Q: What does ML-DFT-r2SCAN give for YCo₂Sb₂ [I4/mmm]?
A: The interband ε2 at 2 eV is 15.0.

Q: What does ML-r²SCAN + spin-orbit coupling give for Eu(SH)Br [P6₃mc]?
A: The r2SCAN band gap with spin-orbit coupling is 0.58 eV.

Task: estimate the ML-DFT-r2SCAN result for Ca10(AsO4)6Se [P-3].
Answer: ρ_calc 3.77 g/cm³

Task: estimate the ML-DFT-r2SCAN result for Os₂PdAl [P6₃/mmc].
Answer: plasmonic figure of merit −ε′/ε″ at 633 nm 0.16

Task: estimate the ML-r²SCAN+rVV10 result for ordered Ga₀.₃₇₅Al₀.₆₂₅Sb [P4/n].
Answer: ρ_calc 4.68 g/cm³

Q: What does ML-DFT-r2SCAN give for Cd₃Cr₂O₉ (001) [P2₁/m]?
A: The half the trace of the surface stress tensor (tensile positive) is 0.17 N/m.

Q: What does ML-DFT-r2SCAN give for Er₂MgMn [P4/mmm]?
A: The CIE L* is 76.3.

Task: estimate the ML-DFT-r2SCAN result for Ru2PdGa4 [I4/mmm].
Answer: 44 component of the elastic stiffness tensor in Voigt notation 83.2 GPa

Task: estimate the ML-DFT-r2SCAN result for Rb₂HfF₆ [C2/m].
Answer: energy offset between the first and second valence bands 0.003 eV

Q: What does ML-r²SCAN+rVV10 give for ScSbGe₂ [R3m]?
A: The cohesion energy calculated with SO coupling is 4.12 eV/atom.

Q: What does ML-DFT-r2SCAN give for NiGa₅ [P2/m] (remark: probably metallic, and in good metals electrons carry most of the heat)?
A: The theoretical minimum κL is 0.813 W/(m·K).

Q: What does ML-DFT-r2SCAN give for Sr6ScN5 [P63/mcm]?
A: The average LO phonon energy is 46.8 meV.